{"compound": "Tm2MgSiO6", "space_group": "P21/c", "method": "ML-DFT (r2SCAN)", "remark": "4f levels left out", "estimated E_g [eV]": 6.2}
{"compound": "Fe₃MoTe₆Si₂", "space_group": "P4/mmm, tetragonal", "system": "(106) slab", "method": "ML-DFT (r2SCAN)", "work function Φ [eV]": 4.7}